Compound, Space group, System, Functional, Ionisation energy [eV]
Ga7La14Na9CS38, "Cmc21, No. 36", (010) surface plane, ML-DFT (r2SCAN), 4.93
YBO3, "R-3, No. 148", (0001) surface plane, ML-DFT (r2SCAN), 5.41
PbSn3Cs4Br12, "Pm-3m, No. 221", (221) surface plane, ML-r2SCAN+rVV10, 4.91
Fe3InO6, "P-1, No. 2", (010) surface plane, ML-DFT (r2SCAN), 5.85